Surrogate-model predictions

ML-r2SCAN+rVV10 gives cubic SnF<sub>3</sub> (110) deposited on monoclinic As<sub>2</sub>Se<sub>3</sub> (010) a work of separation of 0.22 J/m².

ML-r2SCAN+rVV10 predicts that Sb (0001) bonded to C (110) (diamond structure) (remark: this method failed its lab check) has a work of separation of 1.81 J/m².

ML-r2SCAN+rVV10 predicts that hexagonal Re (0001) deposited on bcc Mo (110) has a work of separation of 5.62 J/m².

ML-r2SCAN+rVV10 gives hexagonal LaCu<sub>2</sub> (10-11) deposited on orthorhombic IrSi (010) a work of separation of 3.09 J/m².

ML-r2SCAN+rVV10 gives bcc Mo (110) deposited on trigonal CaCd<sub>2</sub>As<sub>2</sub> (0001) (remark: this method failed a lab check: work of separation) a work of separation of 2.11 J/m².

ML-r2SCAN+rVV10 predicts that hexagonal CrSb (10-10) deposited on kagome CoSn (10-10) has a work of separation of 3.04 J/m².

ML-r2SCAN+rVV10 predicts that hexagonal WC (11-20) deposited on fcc Pt (111) has a work of separation of 5.34 J/m².

ML-r2SCAN+rVV10 predicts that Fm-3m Cu(111) on Fm-3m LiBr(100) (remark: this method failed a lab check: work of separation) has a work of separation of 0.42 J/m².

ML-r2SCAN+rVV10 predicts that cubic LaB<sub>6</sub> (111) deposited on λ-LaBO<sub>3</sub> (011) (remark: this method failed a lab check: work of separation) has a work of separation of 0.98 J/m².

ML-r2SCAN+rVV10 predicts that R-3m PdCoO2(01-12) on P-3m1 Ag2F(10-10) has a work of separation of 1.41 J/m².

ML-r2SCAN+rVV10 predicts that Al(111) on PtSi(210) (MnP structure) (remark: this method has passed no lab check, and failed one on pairs that react) has a work of separation of 2.33 J/m².

ML-r2SCAN+rVV10 predicts that monoclinic Nb<sub>2</sub>Se (001) deposited on hexagonal Ti (10-11) has a work of separation of 2.58 J/m².

ML-r2SCAN+rVV10 predicts that orthorhombic ZrSi (001) deposited on cubic V<sub>3</sub>Sn (100) has a work of separation of 3.79 J/m².

ML-r2SCAN+rVV10 gives P-3m1 ZrTe2(0001) on Pm-3m LuPd(111) a work of separation of 1.4 J/m².

ML-r2SCAN+rVV10 gives R-3m CuCrO2(1-102) on I4/mmm Ba2ZnN2(001) a work of separation of 1.01 J/m².

ML-r2SCAN+rVV10 predicts that I41/amd Sn(100) on I4/mcm KInTe2(110) (remark: this method failed a lab check: work of separation) has a work of separation of 0.55 J/m².

ML-r2SCAN+rVV10 predicts that hexagonal HfB<sub>2</sub> (0001) deposited on hexagonal LaZn<sub>5</sub> (0001) has a work of separation of 4.4 J/m².

ML-r2SCAN+rVV10 gives Pnma BaH2(100) on Fm-3m LiBr(110) a work of separation of 0.61 J/m².

ML-r2SCAN+rVV10 gives α-Al (111) deposited on B20 PdGa (111) a work of separation of 2.81 J/m².

ML-r2SCAN+rVV10 predicts that V (110) bonded to B<sub>2</sub>O<sub>3</sub> (01−11) (trigonal boria type) (remark: this method failed a lab check: a work of adhesion's change between two substrates) has a work of separation of 1.44 J/m².

ML-r2SCAN+rVV10 gives tetragonal Ta<sub>2</sub>Ni (110) deposited on hexagonal CdS (0001)A (remark: this method failed a lab check: work of separation) a work of separation of 2.92 J/m².

ML-r2SCAN+rVV10 predicts that cubic LaPb<sub>3</sub> (110) deposited on bcc Nb (110) has a work of separation of 2.22 J/m².

ML-r2SCAN+rVV10 predicts that bcc Na (111) deposited on fcc Cu (111) has a work of separation of 1.29 J/m².

ML-r2SCAN+rVV10 gives Pm-3m ZrRu(100) on I-4 Ni3P(110) a work of separation of 3.86 J/m².